Ra3MnNb2O9 (space group P-3m1) by ML-r2SCAN+U => hole effective mass mh* 3.05 m0
trigonal Ba2YSn2F11 (space group P3_2), (10-12) slab, from the bulk band edges by ML-HSE => valence band maximum below the vacuum level 6.62 eV
triclinic CaAlGaS4 (space group P1), promethium-on-calcium substitution by ML-r2SCAN with HSE06 band edges (remark: further charges may be stable; 4f levels left out) => (+1/0) thermodynamic transition level above the valence band edge 3.41 eV
TiIr3 on InAlAs2(110) by ML-r²SCAN => interfacial energy 0.88 J/m2
SrSnO3 (010) on top of LaTaO4 (100), coincidence cell 3 by ML-r2SCAN+rVV10 with HSE06 band edges => VBM of SrSnO3 relative to LaTaO4 0.16 eV
triclinic CuGa2AsS2 (space group P-1) by ML-r2SCAN+rVV10 (remark: without LO-TO splitting) => maximum zone-center phonon frequency (no LO-TO splitting) 354 cm-1
orthorhombic BaNi2S3 (space group Cmcm) by ML-r²SCAN => hole effective mass mh* 1.43 m0
Na3SbS4 (space group I-43m), Gd on Na's site by ML-DD-RSH-CAM (remark: further charges may be stable; 4f levels left out) => (0/-1) thermodynamic transition level above the valence band edge 3.30 eV